{"compound": "R-3m Bi2Te2S(0001) on R3m GeTe(11-20)", "method": "ML-r2SCAN+rVV10 with HSE06 band edges", "valence offset (film less substrate) [eV]": -0.66}